Zn<sub>2</sub>Pb in Imma / ML-DFT (r2SCAN) / luminous transmittance of a 10 nm thick film 12.3 %
Pd<sub>12</sub>Ni<sub>6</sub>NbHf<sub>2</sub>La<sub>4</sub> in P4/nmm / ML-DFT (r2SCAN) / luminous transmittance of a 10 nm thick film 18.5 %
Ru<sub>3</sub>Hf<sub>2</sub>Si<sub>5</sub> in C2 / ML-DFT (r2SCAN) / luminous transmittance of a 10 nm thick film 23.2 %
Ga<sub>5</sub>Ni<sub>4</sub>Co in P4/mmm / ML-DFT (r2SCAN) / luminous transmittance of a 10 nm thick film 38.3 %
GaAlSc<sub>3</sub>Mg in P4/mmm / ML-DFT (r2SCAN) / luminous transmittance of a 10 nm thick film 21.9 %
Ta<sub>3</sub>NdBa<sub>4</sub>O<sub>12</sub> in Im-3m / ML-DFT (r2SCAN) / luminous transmittance of a 10 nm thick film 96 %
Ni<sub>2</sub>YGe<sub>3</sub> in I4/mmm / ML-DFT (r2SCAN) / luminous transmittance of a 10 nm thick film 29.9 %
In<sub>2</sub>Pt<sub>7</sub>Ba<sub>3</sub> in P3m1 / ML-DFT (r2SCAN) / luminous transmittance of a 10 nm thick film 27.6 %
Cu<sub>5</sub>Pt<sub>6</sub>S in R-3m / ML-DFT (r2SCAN) / luminous transmittance of a 10 nm thick film 23.6 %
Co<sub>5</sub>Cu<sub>4</sub> in P2<sub>1</sub>/c / ML-DFT (r2SCAN) / luminous transmittance of a 10 nm thick film 24.9 %
Mo<sub>3</sub>VNb<sub>2</sub> in P4/mmm / ML-DFT (r2SCAN) / luminous transmittance of a 10 nm thick film 17.3 %
RhCu<sub>5</sub>In<sub>3</sub>Th in I4/mmm / ML-DFT (r2SCAN) / luminous transmittance of a 10 nm thick film 26.2 %
Mg<sub>2</sub>CaLi<sub>3</sub>C<sub>3</sub>P<sub>3</sub> in P-3m1 / ML-DFT (r2SCAN) / luminous transmittance of a 10 nm thick film 73.6 %
AgPtSrBa in Amm2 / ML-DFT (r2SCAN) / luminous transmittance of a 10 nm thick film 38.1 %
Ga<sub>2</sub>Au<sub>3</sub>Y in C2/m / ML-DFT (r2SCAN) / luminous transmittance of a 10 nm thick film 24.6 %
Au<sub>6</sub>YSi<sub>2</sub> in P4/mmm / ML-DFT (r2SCAN) / luminous transmittance of a 10 nm thick film 29.8 %